Machine-learning estimates (not calculations):

[ML-r²SCAN with HSE06 band edges] Y4Si2O7S3 (I41/amd), N on O's site (remark: further charges may be stable): donor level (0/+1) above Ev = 0.58 eV
[ML-r²SCAN with HSE06 band edges] Sc3YCaSi6O19 (#148), yttrium vacancy (V(Y)) (remark: further charges may be stable): donor level (0/+1) above Ev = 1.03 eV
[ML-r²SCAN with HSE06 band edges] ZnCa2SrTeSO2 (#2), oxygen vacancy (V(O)) (remark: further charges may be stable): donor level (0/+1) above Ev = 1.51 eV
[ML-DFT-HSE06] Sr7GeN6 (#60), antimony-for-germanium substitution (Sb(Ge)) (remark: further charges may be stable): donor level (0/+1) above Ev = 2.21 eV
[ML-DD-RSH-CAM] VBa2N3 (#64), interstitial hydrogen atom (H(i)) (remark: further charges may be stable): donor level (0/+1) above Ev = 2.12 eV
[ML-r²SCAN with HSE06 band edges] BiLa3O6 (#36), zinc-for-bismuth substitution (Zn(Bi)) (remark: further charges may be stable): donor level (0/+1) above Ev = 0.73 eV
[ML-r²SCAN with HSE06 band edges] Cu2B2SeS3 (#5), selenium on the boron site (Se(B)) (remark: further charges may be stable): donor level (0/+1) above Ev = 0.72 eV
[ML-DFT-HSE06] Bi2SiO5 (Cmc21), P on Si's site (remark: further charges may be stable): donor level (0/+1) above Ev = 3.80 eV
[ML-DFT-HSE06] AuRhTi2As2 (#6), arsenic vacancy (V(As)) (remark: further charges may be stable): donor level (0/+1) above Ev = 0.51 eV
[ML-DFT-HSE06] C8H13NO5S (C2/c), N on C's site (remark: further charges may be stable): donor level (0/+1) above Ev = 1.20 eV
[ML-DFT-HSE06] AgBaSb (#194), strontium-for-silver substitution (Sr(Ag)) (remark: further charges may be stable): donor level (0/+1) above Ev = 0.47 eV
[ML-DFT-HSE06] SnMgAg2Se4 (#82), tin on the silver site (Sn(Ag)) (remark: further charges may be stable): donor level (0/+1) above Ev = 1.33 eV
[ML-DD-RSH-CAM] AlCdGeAs3 (#4), germanium vacancy (V(Ge)) (remark: further charges may be stable): donor level (0/+1) above Ev = 0.25 eV
[ML-DFT-HSE06] ZnBiGaO4 (R3m), Ga vacancy (remark: further charges may be stable): donor level (0/+1) above Ev = 0.69 eV
[ML-DFT-HSE06] MoSe2 (P63/mmc), Ni on Mo's site (remark: further charges may be stable): donor level (0/+1) above Ev = 0.18 eV
[ML-r²SCAN with HSE06 band edges] titanite-type TaAlCaO5, dysprosium-for-calcium substitution (Dy(Ca)) (remark: further charges may be stable; 4f levels left out): donor level (0/+1) above Ev = 4.93 eV
[ML-r²SCAN with HSE06 band edges] CaH2 (Pnma), interstitial Li (remark: further charges may be stable): donor level (0/+1) above Ev = 3.93 eV
[ML-r²SCAN with HSE06 band edges] TaTiMgNaO6 (#146), tantalum vacancy (V(Ta)) (remark: further charges may be stable): donor level (0/+1) above Ev = 1.48 eV
[ML-r²SCAN with HSE06 band edges] Li2WO4 (lithium tungstate) (#5), lithium on the tungsten site (Li(W)) (remark: further charges may be stable): donor level (0/+1) above Ev = 1.69 eV
[ML-r²SCAN+rVV10 with HSE06 band edges] HgIn4P4Se (R3m), In vacancy (remark: further charges may be stable): donor level (0/+1) above Ev = 0.64 eV
[ML-DFT-HSE06] Ge3Si13 (#1), phosphorus-for-germanium substitution (P(Ge)) (remark: further charges may be stable): donor level (0/+1) above Ev = 1.06 eV
[ML-DD-RSH-CAM] Sr2Si (distrontium silicide) (#62), arsenic-for-silicon substitution (As(Si)) (remark: further charges may be stable): donor level (0/+1) above Ev = 0.81 eV
[ML-DFT-HSE06] HfNa2GeSe4 (#10), nitrogen-for-germanium substitution (N(Ge)) (remark: further charges may be stable): donor level (0/+1) above Ev = 0.15 eV
[ML-r²SCAN with HSE06 band edges] SrCr2Sb2O7 (R32), N on O's site (remark: further charges may be stable): donor level (0/+1) above Ev = 0.11 eV